β-Al0.75In0.25GaO3/β-Al0.75In0.5Ga0.75O3 on β-Al0.25In0.25Ga1.5O3(010) was studied in an ML model of a dielectric-dependent hybrid with spin–orbit coupling (remark: this method failed a lab check), where its CBM of β-Al0.75In0.5Ga0.75O3 relative to β-Al0.75In0.25GaO3 equals -0.51 eV.